Machine-learning estimates, not calculations

bulk 2H-WS2, 0 state of the interstitial Cd atom; estimated HSE06; diffusion barrier 0.95 eV
HfSiO4 [I41/amd], complex of Mg in place of one Si atom and N substituting for O; ML-predicted HSE06 (remark: shallow levels aren't counted); E(-1/-2) − E_VBM 2.93 eV
Si [Fd-3m], N migration by the vacancy mechanism, diamond-cubic, on Si's site, paired with a vacancy of Si, charge +2; estimated r2SCAN; migration barrier 2.79 eV
wurtzite ZnO [P63mc], nearest-neighbour configuration of the O monovacancy and Li at an interstitial site; surrogate HSE06; binding energy (positive if they attract) (v_O(+2) + Li_i(+1) → v_O–Li_i(+3)) -0.88 eV
wurtzite GaN, P substituting for Ga as a nearest neighbour of substitutional O on the N site; surrogate HSE06; binding energy (positive if they attract) (between neutral defects) 0.97 eV
Cu2O [Pn-3m], S on O's site next to interstitial Mn; estimated HSE06; neutral binding energy 0.01 eV
rutile TiO2, nearest-neighbour configuration of Ti substituting for O and Mn at an interstitial site; ML-HSE06; fixed-charge binding energy (q = +5) 0.61 eV
monoclinic zirconium dioxide, Nb substitutional on Zr adjacent to vanadium in an interstitial position; ML-predicted HSE06; association energy for neutral pair from neutral constituents (positive means attraction) 0.59 eV
cubic diamond (C), F_C substitutional defect adjacent to Be occupying one C site; surrogate HSE06; binding energy for all-neutral constituents 7.39 eV
SrTiO3 [I4/mcm], Ge interstitial in the 0 charge state, tetragonal; surrogate r2SCAN; hopping barrier for long-range diffusion 1.13 eV
β-Si3N4, In_Si-Fe_i complex; ML-HSE06 (remark: shallow levels aren't counted); transition level for 0/-1 relative to the VBM 3.77 eV
bulk hexagonal BN, Y-on-B substitution and the S-on-N substitution on neighbouring sites; estimated HSE06 (remark: shallow levels aren't counted); +1/0 thermodynamic level below the CBM 1.7 eV
4H-SiC, chlorine on the carbon site paired with oxygen substituting for silicon; ML-estimated HSE06; binding energy (positive if they attract) (Cl_C(+3) + O_Si(0) → Cl_C–O_Si(+3)) 2.7 eV
zinc-blende SiGe [F-43m], substitutional I on the Ge site in the first coordination shell of the B_Ge substitutional defect, an ordered alloy; surrogate HSE06 (remark: shallow levels aren't counted); ε(+2/+1) referenced to the valence band edge 0.64 eV
ferroelectric orthorhombic HfO2, complex of As occupying one Hf site and interstitial K at nearest-neighbour separation; ML-predicted HSE06 (remark: shallow levels aren't counted); ε(0/-2) above the valence band maximum 4.59 eV
β-Ga2O3 [C2/m], interstitial Ga in the first coordination shell of the Sn-on-Ga substitution; surrogate HSE06; neutral-state association energy -0.23 eV